Values estimated by a neural network for materials that may not exist (not calculations).

[ML-r²SCAN] KNH2SO3 (P1): c_v at 298 K = 0.84 J g⁻¹ K⁻¹
[ML-r²SCAN] SrB9N (R-3m): c_v at 298 K = 0.68 J g⁻¹ K⁻¹
[ML-r2SCAN+U] Dy2CuGe2Te2O12 (P21/m): c_v at 298 K = 0.37 J g⁻¹ K⁻¹
[ML-r²SCAN] BaPdGa3 (I4mm): c_v at 298 K = 0.27 J g⁻¹ K⁻¹
[ML-r2SCAN+rVV10] ZnSiTe3 (P-31m): c_v at 298 K = 0.25 J g⁻¹ K⁻¹
[ML-r2SCAN+rVV10] ordered Mg0.75Hg0.25Te (I-42m): c_v at 298 K = 0.24 J g⁻¹ K⁻¹
[ML-r²SCAN] KBrOCl2 (Pnma): c_v at 298 K = 0.56 J g⁻¹ K⁻¹
[ML-r2SCAN+rVV10] C3H4KN7O (P21): c_v at 298 K = 0.94 J g⁻¹ K⁻¹